formula	theory	remark	contact angle [degrees]
W(110) in contact with AlF3(11−20) (rhombohedral trifluoride structure)	ML-r2SCAN+rVV10	this method failed a lab check	145
Nb(110) in contact with Si-terminated Mo3Si(110) (A15 structure)	ML-r2SCAN+rVV10	this method failed a lab check	42
Hf(0001) in contact with YOF(0001) (rhombohedral oxyfluoride structure)	ML-r2SCAN+rVV10	this method failed a lab check	129
In(101) in contact with CaWO4(001) (scheelite structure)	ML-r2SCAN+rVV10	this method failed a lab check	111